Surrogate-model predictions

ML-estimated r2SCAN+rVV10 predicts that tetragonal FeNi (101) on an orthorhombic scandium monosilicide (111) substrate has an ideal work of separation of 3.26 J m-2.